Estimates from a network trained on simulations (not simulated directly)

With ML-r2SCAN+rVV10 with HSE06 band edges, we obtain for F on Se's site in ZnSe (Pnma) (in the growth that favours it most) (remark: further charges may be stable) an energy of defect formation with the Fermi level at the gap centre of 1.09 eV. Calculations on NaBr(100) [Fm-3m]/ScPO4(110) [I41/amd] with ML-r2SCAN+rVV10 with HSE06 band edges yield a hole barrier from NaBr into ScPO4 of 1.96 eV. Calculations on the (110) facet of FePt6Ga (P4/mmm) with an ML model of the study of adsorption in HSE06 (starting from r2SCAN's structures) yield a hydrogen adsorption energy calculated with the HSE06 hybrid functional of -0.66 eV. Calculations on Li8CeO6 (R-3) with ML-DFT (r2SCAN) yield a valence-band hole effective mass of 3.3 m_0. Calculations on amorphous 44ZrO2·32BaO·24SiO2 with ML-DFT (r2SCAN) (remark: a learned potential made the glass) yield a dielectric constant κ (static) of 14.6. Calculations on a Zn(10-10) contact to single-layer GaTe with ML-r2SCAN+rVV10 yield an unrelaxed work of separation W_sep of 0.32 J/m². Calculations on ZnSe(111)A [F-43m]/SrZn2P2(0001) [P-3m1] with ML-r2SCAN+rVV10 with HSE06 band edges yield a hole barrier from ZnSe into SrZn2P2 of -0.68 eV. With ML-r2SCAN+rVV10, we obtain for Ga2Si7C7N2 (P3m1) a bulk modulus B of 229 GPa.